PtAuIn2 (P42/m, tetragonal) | ML-DFT-r2SCAN | ε_2 at 2 eV excluding the intraband (Drude) term: 19.4
Mg2SnSe4 (P1, triclinic) | ML-DFT-r2SCAN | maximum longitudinal piezoelectric modulus e: 0.29 C/m2
LuCuO3 (Pbcm, orthorhombic) | ML-r2SCAN+U | θ_CW: -12 K
WNi3 (P42/mnm, tetragonal) | ML-DFT-r2SCAN | Θ_D: 422 K
C16H12Hf2O4PbSe (P-1) | ML-r2SCAN+rVV10 | ΔE_f with SOC: -0.41 eV per atom
ScMoN3 (Ama2, orthorhombic) | ML-DFT-r2SCAN | max. longitudinal piezo voltage constant g: 38 mV m/N
K2In2TiSe6 (C2/m, monoclinic) | ML-DFT-r2SCAN | r2SCAN gap without SOC: 1.05 eV
VPt3/F-terminated diamond(001) interface | ML-r2SCAN with HSE06 band edges (remark: this method failed a lab check) | p-type Schottky barrier: 3.81 eV